Estimates, from a fitted model

# ML-estimated energy gap [eV]; ML-estimated atomic volume Ω [Å³]
Li2CdCl4: 5.6, 21.6
ZnCr0.2Al1.8S4: 2.9, 18.69
Zn0.17Co2.83O4: 1.7, 9.31
Ga0.7In1.3Se3: 2.0, 27.1
BiHgSe2Br: 1.5, 28.0
AgSbSe0.08S1.92: 1.7, 23.1
Bi4P3VO4: 0.65, 18.87
Dy4Se3O4: 1.8, 18.04